Output of a DFT surrogate for real and hypothetical materials

Q: What does ML-r2SCAN with HSE06 band edges give for magnesium replacing lanthanum (Mg_La) in LaOF (R3̄m) (remark: further charges may be stable)?
A: The acceptor ionization energy (0/-) is 1.34 eV.